# ML estimates for known or invented materials (not calculations)

[ML-DFT-r2SCAN] Ba1 C1 Cu1 F2 O3 [No. 176]: frequency of the uppermost LO branch as q → 0 = 1495 cm-1
[ML-DFT-r2SCAN] Ag1 Al2 Ge2 Li1 S8 [No. 82]: frequency of the uppermost LO branch as q → 0 = 493 cm-1
[ML-DFT-r2SCAN] Cd2 P1 Se1 [No. 160]: frequency of the uppermost LO branch as q → 0 = 363 cm-1
[ML-DFT-r2SCAN] Hf1 Mn1 Pb2 S5 [No. 36]: frequency of the uppermost LO branch as q → 0 = 351 cm-1
[ML-r2SCAN+U] Ca1 O6 Si2 Zn1 [No. 15]: frequency of the uppermost LO branch as q → 0 = 1123 cm-1
[ML-DFT-r2SCAN] Cd2 Ga7 P7 Sb4 [No. 82]: frequency of the uppermost LO branch as q → 0 = 372 cm-1
[ML-DFT-r2SCAN] MgCrO4 [Cmcm]: frequency of the uppermost LO branch as q → 0 = 1058 cm-1
[ML-DFT-r2SCAN] SrCaCd2Pd2F16 [P1]: frequency of the uppermost LO branch as q → 0 = 650 cm-1
[ML-DFT-r2SCAN] Cd1 Mg1 Te4 Zn2 [No. 115]: frequency of the uppermost LO branch as q → 0 = 282 cm-1
[ML-r2SCAN+rVV10] Ag2 S1 Te3 Tl2 [No. 5]: frequency of the uppermost LO branch as q → 0 = 289 cm-1
[ML-r2SCAN+U] Fe2 O13 Sr8 Y2 [No. 12]: frequency of the uppermost LO branch as q → 0 = 605 cm-1
[ML-r2SCAN+rVV10] Al1 B1 Mg1 S4 [No. 82]: frequency of the uppermost LO branch as q → 0 = 670 cm-1
[ML-DFT-r2SCAN] Cr2 Li1 O8 Y1 [No. 82]: frequency of the uppermost LO branch as q → 0 = 996 cm-1
[ML-r2SCAN+rVV10] BiBr3 [R-3]: frequency of the uppermost LO branch as q → 0 = 180 cm-1
[ML-r2SCAN+U] Ba2 C3 Ni1 O9 [No. 2]: frequency of the uppermost LO branch as q → 0 = 1629 cm-1
[ML-r2SCAN+U] TiAs2O4 [Fd-3m]: frequency of the uppermost LO branch as q → 0 = 782 cm-1